Learned estimates of DFT results for materials that may not exist (not first-principles results):

ML-r²SCAN+rVV10 run on SrI4 [C2/m] (remark: without LO-TO splitting) finished: maximum zone-center phonon frequency (no LO-TO splitting) = 161 cm^-1
ML-r²SCAN+rVV10 run on amorphous 57.3SiO2-20.5GeO2-8.1Nb2O5-14.1ZrO2 (mol%) (remark: a learned potential made the glass) finished: energy of formation = -2.78 eV/atom
ML-HSE06 run on Ba2Ca2H6OsPb [Fm-3m], (110) slab, from the bulk band edges finished: ionization energy = 3.18 eV
ML-r²SCAN+rVV10 with HSE06 band edges run on HfN(100)/1L-PtS2 (remark: this method failed a lab check) finished: electron injection barrier = 1.04 eV